Machine-learning estimates, not calculations

{"compound": "4H-SiC", "space_group": "P63mc, hexagonal", "system": "V_Si-Te_C pair", "method": "ML-estimated HSE06", "E_bind (positive if bound) for neutral defects [eV]": 6.76}